| formula | space group | case | functional | γ<sub>surf</sub> [J/m^2] |
|---|---|---|---|---|
| Ti4SiO2 | P63/mmc | (10-10) surface | ML-r2SCAN meta-GGA | 1.68 |